Estimates, from a fitted model

For each compound: ML-estimated static dielectric constant; ML-estimated enthalpy of formation [eV per atom]; ML-estimated melting point [K]; ML-estimated Debye temperature [K]; ML-estimated total thermal conductivity [W/(m K)]
Na2SiFeP3O12, 7.6, -2.51, 1131, 534, 3.1
LaNaI4O12, 10.9, -1.04, 868, 242, 1.0
AgTa0.38Nb0.62O3, 382, -2.13, 1560, 369, 1.7
Bi0.41Y0.59VO4, 22.5, -2.65, 1592, 381, 2.4
HfCs4O4, 10.0, -2.30, 1147, 162, 0.8
YK3Ge2O7, 8.8, -2.46, 1544, 382, 2.0
AgTa0.44Nb0.56O3, 401, -2.15, 1589, 366, 1.9
NbLaSr2O6, 32.7, -3.34, 2433, 399, 1.7
NbMn2GaO6, 21.0, -2.41, 1727, 494, 2.6
LiI0.5Cl0.5O3, 6.5, -0.89, 611, 297, 1.0
PbSn0.87Ti0.13O3, 92, -1.73, 1395, 333, 2.0
CuTa2ZrS8, 30.7, -1.16, 1448, 264, 2.8
Ga0.61Y0.39N, 14.9, -1.13, 1996, 489, 8
Ca5Ta2.6Nb1.4O15, 33.5, -3.29, 2109, 476, 1.5
SrTi(GeO3)3, 12.6, -2.45, 1588, 454, 2.0
Bi4S5Br2, 53, -0.48, 897, 163, 0.73